# Output of a DFT surrogate for materials that may not exist

ML-r²SCAN run on amorphous SiO2/HfO2 interface modified by an oxide layer of 75 at.% Pb and 25 at.% Nb on a cation basis (remark: a learned potential made the glass; this method failed a lab check; the HfO2 is largely crystalline) finished: shift in threshold voltage = -0.725 V
ML-r²SCAN run on amorphous SiO2/HfO2 with an oxide layer of 50% Al and 50% Ho, at 10.9×10¹⁴ cations/cm² (remark: a learned potential made the glass; this method failed a lab check; the HfO2 is largely crystalline) finished: shift in threshold voltage = -0.152 V
ML-r²SCAN run on amorphous SiO2/HfO2 interface modified by an oxide layer of 75 at.% Nd and 25 at.% Sm on a cation basis (remark: a learned potential made the glass; this method failed a lab check; the HfO2 is largely crystalline) finished: shift in threshold voltage = -0.562 V
ML-r²SCAN run on amorphous SiO2/HfO2 interface modified by an oxide layer of 75 at.% Nb and 25 at.% Eu on a cation basis (remark: a learned potential made the glass; this method failed a lab check; the HfO2 is largely crystalline) finished: shift in threshold voltage = -0.209 V
ML-r²SCAN run on amorphous SiO2/HfO2 with an oxide layer of 75% Ti and 25% Sc (remark: a learned potential made the glass; this method failed a lab check; the HfO2 is largely crystalline) finished: shift in threshold voltage = -0.066 V
ML-r²SCAN run on amorphous SiO2/HfO2 with a mixed-oxide dipole layer (50% Ga, 50% P, 3.6×10¹⁴ cations/cm²) (remark: a learned potential made the glass; this method failed a lab check; the HfO2 is largely crystalline) finished: shift in threshold voltage = -0.155 V
ML-r²SCAN run on amorphous SiO2/HfO2 interface modified by an oxide layer of 75 at.% Ti and 25 at.% Tm on a cation basis (remark: a learned potential made the glass; this method failed a lab check; the HfO2 is largely crystalline) finished: shift in threshold voltage = -0.074 V
ML-r²SCAN run on amorphous SiO2/HfO2 interface modified by an oxide layer of 75 at.% La and 25 at.% Li on a cation basis (remark: a learned potential made the glass; this method failed a lab check; the HfO2 is largely crystalline) finished: shift in threshold voltage = -0.745 V
ML-r²SCAN run on amorphous SiO2/HfO2 interface modified by an oxide layer of 50 at.% Ac and 50 at.% Pa on a cation basis (remark: a learned potential made the glass; this method failed a lab check; the HfO2 is largely crystalline) finished: shift in threshold voltage = -0.351 V
ML-r²SCAN run on amorphous SiO2/HfO2 with a mixed-oxide dipole layer (50% Yb, 50% La, 10.9×10¹⁴ cations/cm²) (remark: a learned potential made the glass; this method failed a lab check; the HfO2 is largely crystalline) finished: shift in threshold voltage = -0.473 V
ML-r²SCAN run on amorphous SiO2/HfO2 interface modified by an oxide layer of 75 at.% Sc and 25 at.% Ge on a cation basis (remark: a learned potential made the glass; this method failed a lab check; the HfO2 is largely crystalline) finished: shift in threshold voltage = -0.119 V
ML-r²SCAN run on amorphous SiO2/HfO2 interface modified by an oxide layer of 75 at.% Li and 25 at.% Bi on a cation basis (remark: a learned potential made the glass; this method failed a lab check; the HfO2 is largely crystalline) finished: shift in threshold voltage = -1.014 V
ML-r²SCAN run on amorphous SiO2/HfO2 interface modified by an oxide layer of 75 at.% Ca and 25 at.% In on a cation basis (remark: a learned potential made the glass; this method failed a lab check; the HfO2 is largely crystalline) finished: shift in threshold voltage = -0.733 V
ML-r²SCAN run on amorphous SiO2/HfO2 interface modified by an oxide layer of 75 at.% Lu and 25 at.% Pr on a cation basis (remark: a learned potential made the glass; this method failed a lab check; the HfO2 is largely crystalline) finished: shift in threshold voltage = -0.337 V
ML-r²SCAN run on amorphous SiO2/HfO2 with an oxide layer of Ge (remark: a learned potential made the glass; this method failed a lab check; the HfO2 is largely crystalline) finished: shift in threshold voltage = -0.060 V
ML-r²SCAN run on amorphous SiO2/HfO2 interface modified by an oxide layer of 75 at.% Ti and 25 at.% W on a cation basis (remark: a learned potential made the glass; this method failed a lab check; the HfO2 is largely crystalline) finished: shift in threshold voltage = -0.150 V
ML-r²SCAN run on amorphous SiO2/HfO2 interface modified by an oxide layer of 75 at.% V and 25 at.% C on a cation basis (remark: a learned potential made the glass; this method failed a lab check; the HfO2 is largely crystalline) finished: shift in threshold voltage = -0.279 V
ML-r²SCAN run on amorphous SiO2/HfO2 interface modified by an oxide layer of 75 at.% Ca and 25 at.% Tb on a cation basis (remark: a learned potential made the glass; this method failed a lab check; the HfO2 is largely crystalline) finished: shift in threshold voltage = -0.773 V
ML-r²SCAN run on amorphous SiO2/HfO2 with an oxide layer of 50% Mo and 50% P (remark: a learned potential made the glass; this method failed a lab check; the HfO2 is largely crystalline) finished: shift in threshold voltage = -0.358 V
ML-r²SCAN run on amorphous SiO2/HfO2 interface modified by an oxide layer of 50 at.% Gd and 50 at.% Y on a cation basis (remark: a learned potential made the glass; this method failed a lab check; the HfO2 is largely crystalline) finished: shift in threshold voltage = -0.425 V
ML-r²SCAN run on amorphous SiO2/HfO2 interface modified by an oxide layer of 75 at.% Pb and 25 at.% Sn on a cation basis (remark: a learned potential made the glass; this method failed a lab check; the HfO2 is largely crystalline) finished: shift in threshold voltage = -0.720 V
ML-r²SCAN run on amorphous SiO2/HfO2 with an oxide layer of 75% Ca and 25% Gd (remark: a learned potential made the glass; this method failed a lab check; the HfO2 is largely crystalline) finished: shift in threshold voltage = -0.781 V
ML-r²SCAN run on amorphous SiO2/HfO2 interface modified by an oxide layer of 75 at.% Po and 25 at.% Gd on a cation basis (remark: a learned potential made the glass; this method failed a lab check; the HfO2 is largely crystalline) finished: shift in threshold voltage = -0.795 V
ML-r²SCAN run on SiO2/HfO2 (amorphous, dipole layer: V oxide, cation dose: 3.6×10¹⁴/cm²) (remark: a learned potential made the glass; this method failed a lab check; the HfO2 is largely crystalline) finished: shift in threshold voltage = -0.233 V
ML-r²SCAN run on amorphous SiO2/HfO2 interface modified by an oxide layer of 75 at.% Tl and 25 at.% Ce on a cation basis (remark: a learned potential made the glass; this method failed a lab check; the HfO2 is largely crystalline) finished: shift in threshold voltage = -0.858 V
ML-r²SCAN run on amorphous SiO2/HfO2 interface modified by an oxide layer of 50 at.% Te and 50 at.% Sn on a cation basis (remark: a learned potential made the glass; this method failed a lab check; the HfO2 is largely crystalline) finished: shift in threshold voltage = -0.423 V
ML-r²SCAN run on amorphous SiO2/HfO2 interface modified by an oxide layer of 75 at.% V and 25 at.% Li on a cation basis (remark: a learned potential made the glass; this method failed a lab check; the HfO2 is largely crystalline) finished: shift in threshold voltage = -0.522 V
ML-r²SCAN run on amorphous SiO2/HfO2 interface modified by an oxide layer of 75 at.% Ta and 25 at.% B on a cation basis (remark: a learned potential made the glass; this method failed a lab check; the HfO2 is largely crystalline) finished: shift in threshold voltage = -0.211 V
ML-r²SCAN run on amorphous SiO2/HfO2 interface modified by an oxide layer of 50 at.% La and 50 at.% Zr on a cation basis (remark: a learned potential made the glass; this method failed a lab check; the HfO2 is largely crystalline) finished: shift in threshold voltage = -0.400 V
ML-r²SCAN run on PmO_x-inserted amorphous SiO2/HfO2 (remark: a learned potential made the glass; this method failed a lab check; the HfO2 is largely crystalline) finished: shift in threshold voltage = -0.546 V
ML-r²SCAN run on amorphous SiO2/HfO2 interface modified by an oxide layer of 50 at.% Al and 50 at.% Pr on a cation basis (remark: a learned potential made the glass; this method failed a lab check; the HfO2 is largely crystalline) finished: shift in threshold voltage = -0.328 V
ML-r²SCAN run on amorphous SiO2/HfO2 with an oxide layer of 75% Zr and 25% Ba (remark: a learned potential made the glass; this method failed a lab check; the HfO2 is largely crystalline) finished: shift in threshold voltage = -0.530 V